{"formula": "CaAg₂Al₂", "sg": "P4/nmm", "xc": "ML-r2SCAN", "best-axis ρλ [×10⁻¹⁶ Ω m²]": 9.8}